Estimates for ideal, clean interfaces

{"compound": "cubic YZn (100)/hexagonal Nb₅N₆ (101̄0)", "method": "surrogate r²SCAN+rVV10", "work of separation [J/m²]": 4.57}
{"compound": "Ga (010)/TaN (112̄0) (ε-TaN type)", "method": "surrogate r²SCAN+rVV10", "remark": "this method has passed no lab check, and failed one on pairs that react", "work of separation [J/m²]": 1.44}